Machine-learning estimates, not calculations

Q: What does ML-r2SCAN+rVV10 give for ZrTe(101̄0) on a ZnTe(100) substrate (remark: this method failed a lab check: work of separation)?
A: The interface separation energy is 0.33 J/m².